* Cu4Zn3Ge2 (R-3m), (10-14) surface: ML-r2SCAN vacuum work function 4.5 eV
* As4P4OsRu2 (R3), (21-31) surface, from the bulk band edges: ML-HSE06 ionization energy 5.4 eV
* FeGeP glass (atomic ratio Fe:Ge:P = 77:12:11): ML-r2SCAN with HSE06's shift (remark: a learned potential made the glass; this method failed a lab check) predicted optical band gap (Tauc) 3.0 eV
* CuPdGe2O7 (P1): ML-r2SCAN+U electron band mass 3 m_0
* Ac2FeAlO6 (R-3): ML-r2SCAN+U predicted band gap 2.7 eV
* La3TlSb4O16 (P2/c), Sn on the Sb site: ML-HSE06 (remark: further charges may be stable) acceptor ionization energy (0/−) 0.8 eV
* TaCr12Mo7C8 (P4/nmm), Cr/Mo site exchange, charge: 0: ML-r2SCAN energy required to interchange two atoms on nearby lattice sites 0.2 eV
* BaCe3Si5Pd6 (Pmmn), (001) surface: ML-r2SCAN DFT-r2SCAN OOH adsorption energy 1.8 eV
* CsCl(110) [Pm-3m] on top of AgI(110) [F-43m]: ML-r2SCAN+rVV10 with HSE06 band edges ΔE_v (CsCl relative to AgI) -1.6 eV
* Sc9V8Zn3P12 (P63/mcm): ML-r2SCAN modulus of rigidity 89 GPa
* HfSiS/SnO monolayer contact: ML-r2SCAN+rVV10 unrelaxed separation energy per unit area 0.3 J/m²
* NbCrN/GaAs(100) Schottky contact: ML-r2SCAN interfacial energy 0.5 J/m²
* Al2Zn6TeSe4S4 (I-4), S antisite on the Zn site, in the growth that favours it most: ML-r2SCAN with HSE06 band edges (remark: further charges may be stable) formation energy with the Fermi level at midgap 2.7 eV
* Mg3ZnS4 (P-43m), V on Zn's site: ML-r2SCAN with HSE06 band edges (remark: further charges may be stable) trap level E_t − E_v (+/0) 2.4 eV
* ZrIr3(110) [Pm-3m] on top of MgSiAs2(110) [I-42d]: ML-r2SCAN+rVV10 with HSE06 band edges (remark: this method failed a lab check) electron barrier height 0.8 eV
* ZrSiO4(101) covered by Y(0001): ML-r2SCAN+rVV10 with HSE06 band edges electron barrier height 1.6 eV